Provenance: each value below was estimated by a machine-learned model emulating the named method, and none was calculated or measured. Some random noise has been added.

Applied to the Al-on-Si substitution placed at the ZrVSi (relaxed from COD 9008332)-on-Si(110) interface (remark: an idealized interface), surrogate r2SCAN gives the dopant segregation energy (best interface site relative to the semiconductor interior, negative if the interface is preferred) as -1.6 eV.
Surrogate r2SCAN+rVV10 predicts the relaxed separation work (lower of the values for leaving the impurity on the film or on the substrate) for Nb(110) in contact with Ti2N(111) across an interface containing Cl at 5.5 atoms per nm² (remark: this method has passed no lab check, and failed one on pairs that react) to be about 0.6 J/m².
The surrogate r2SCAN value of the interfacial segregation energy for substitutional As located at the SiGe(110)/V3Si boundary (remark: an idealized interface) is -1.20 eV.
Applied to MoSi2(001) coated with Al(001), with Cl at an areal density of 13.0 nm^-2 at the boundary (remark: not checked against measurements), surrogate r2SCAN gives the work of adhesion (energy per area to part the interface into relaxed surfaces, leaving the impurity where the energy is lower) as 0.9 J/m².
The value we adopt for the surrogate HSE06 E_bind (neutral pair from neutral constituents, > 0 is attractive) of Co on Si's site next to interstitial Cr in zinc-blende SiGe (F-43m, an ordered alloy) is 2.1 eV.
Within surrogate r2SCAN, the energy of segregation (dopant at the optimal interface site minus dopant in the semiconductor) for a substitutional Al atom sitting between the a-SiO1.22N0.52 film and the SiGe(001) surface (remark: an idealized interface; a learned potential made the glass) comes to -0.8 eV.
Surrogate r2SCAN | an overlayer of Os(0001) on BeO(11-20) with 12.3 atoms of Cl per square nanometre at the buried interface (remark: not checked against measurements) | relaxed separation work | about 0.3 J/m²
The surrogate HSE06 result for the binding energy (positive if they attract) (between neutral defects) of a Li(i)-Te(O) pair in cubic scandium oxide (Ia-3) is 0.1 eV.
